Surrogate-model predictions

ML-predicted HSE gives the Pd_Si–F_i pair in diamond cubic Si (Fd-3m) an E_b (Pd_Si (q = 0) + F_i (q = +1) → (Pd_Si–F_i) (q = +1), isolated defects minus complex) of 0.81 eV.